Calculated results with some random noise added

| formula | symmetry | case | functional | remark | result |
|---|---|---|---|---|---|
| hexagonal GaN | - | extra, interstitial gallium atom beside manganese in place of one gallium atom | approximate HSE06 | Mn_Ga–Ga_i(+1) has rearranged away from the named sites | binding energy (positive if they attract) (Fermi level at the conduction band's bottom) 1.44 eV |
| HfO2 | Pca21 | Ta_Hf substitutional defect paired with Sr occupying one Hf site at nearest-neighbour distance | approximate HSE06 | the host may rearrange around Sr_Hf–Ta_Hf(+1) | binding energy (attraction positive) for Sr_Hf(0) + Ta_Hf(+1) → Sr_Hf–Ta_Hf(+1) 0.19 eV |
| 4H-SiC | P63mc | complex of one Mg atom in place of a host Si atom and one Be atom in place of a host Si atom at nearest-neighbour separation | approximate HSE06 | - | fixed-charge binding energy (q = -3) -0.32 eV |